# Surrogate-model predictions for real and hypothetical materials (not calculations)

| compound | symmetry | method | result |
|---|---|---|---|
| TiGe23N32 | P-43m | ML-r2SCAN meta-GGA | electronic permittivity by r2SCAN 5.8 |
| ZnFe2GeN4 | I212121 | ML-r2SCAN meta-GGA | electronic permittivity by r2SCAN 9 |
| As4H4CuN4O6 | Pmna | ML-HSE06 hybrid DFT | electronic permittivity 3.1 |
| SrAg2SiSe4 | I222 | ML-r2SCAN meta-GGA | electronic permittivity by r2SCAN 6.8 |
| Mg3B6Te8S4 | P1 | ML-r2SCAN and r2SCAN+rVV10 | electronic permittivity 7.1 |
| Mg3FeAlGeO8 | C2221 | ML-HSE06, on the structure from r2SCAN+U | electronic permittivity 3.4 |
| Bi2ZnMnO6 | C2/m | ML-r2SCAN+U and HSE06 | electronic permittivity 6.7 |
| Ca3SnSeO4 | R3c | ML-r2SCAN meta-GGA | electronic permittivity 4.2 |